Estimates for ideal, clean interfaces

{"formula": "Cu3TaS4(100)/LiCoO2(10-14) stack", "xc": "ML-estimated r2SCAN+rVV10", "work of separation [J/m²]": 0.86}
{"formula": "PdTe(10-11)/NbAs(101) stack", "xc": "ML-estimated r2SCAN+rVV10", "work of separation [J/m²]": 1.94}
{"formula": "Au(100)/Ti5Se4(100) stack", "xc": "ML-estimated r2SCAN+rVV10", "work of separation [J/m²]": 1.43}
{"formula": "NbGa3(101)/Cu2MgSiS4(010) stack", "xc": "ML-estimated r2SCAN+rVV10", "remark": "this method failed a lab check: work of separation", "work of separation [J/m²]": 1.06}
{"formula": "ScSb(100)/MgRh2O4(100) stack", "xc": "ML-estimated r2SCAN+rVV10", "remark": "this method failed a lab check: work of separation", "work of separation [J/m²]": 3.16}
{"formula": "Pt2Si(100)/Ba2ZnO3(001) stack", "xc": "ML-estimated r2SCAN+rVV10", "remark": "this method failed a lab check: work of separation", "work of separation [J/m²]": 1.52}
{"formula": "BiOI(001)/Cu2CdGeTe4(001) stack", "xc": "ML-estimated r2SCAN+rVV10", "work of separation [J/m²]": 0.21}
{"formula": "Pnma Nd2S3(101) on F-43m GaAs(110)", "xc": "ML-estimated r2SCAN+rVV10", "work of separation [J/m²]": 0.54}
{"formula": "Ir3Si4(100)/Y2C(0001) stack", "xc": "ML-estimated r2SCAN+rVV10", "work of separation [J/m²]": 3.12}
{"formula": "Fm-3m Al(111) on Fm-3m Na2Te(110)", "xc": "ML-estimated r2SCAN+rVV10", "remark": "this method failed a lab check: work of separation", "work of separation [J/m²]": 0.48}
{"formula": "ScPt(110)/Sr2Nb2O7(010) stack", "xc": "ML-estimated r2SCAN+rVV10", "remark": "this method failed a lab check: work of separation", "work of separation [J/m²]": 1.52}
{"formula": "P-6m2 WC(11-20) on Cmc21 Si2N2O(010)", "xc": "ML-estimated r2SCAN+rVV10", "remark": "this method failed a lab check: work of separation", "work of separation [J/m²]": 3.82}
{"formula": "CoAl(110) on top of Li3PO4(110)", "xc": "ML-estimated r2SCAN+rVV10", "remark": "this method failed a lab check: a work of adhesion's change between two substrates", "work of separation [J/m²]": 0.52}
{"formula": "I-43m Pd16S7(110) on Pm-3m ScPt(110)", "xc": "ML-estimated r2SCAN+rVV10", "work of separation [J/m²]": 3.2}
{"formula": "ScRh3(100)/Cu2ZnSnS4(100) stack", "xc": "ML-estimated r2SCAN+rVV10", "remark": "this method failed a lab check: work of separation", "work of separation [J/m²]": 2.86}
{"formula": "Ti5Si3(0001)/Cu2MgSiS4(010) stack", "xc": "ML-estimated r2SCAN+rVV10", "remark": "this method failed a lab check: work of separation", "work of separation [J/m²]": 1.9}